formula & space group & method & result \\
\hline
CaGeSi$_2$O$_7$ & C2, No. 5 & ML-DFT (r2SCAN) & maximum piezoelectric energy-harvesting figure of merit (FOM) 13.45 GPa \\
lithium terbium tetraphosphate & P2, No. 3 & ML-DFT (r2SCAN) & electron polaron binding energy E$_p$ 181 meV \\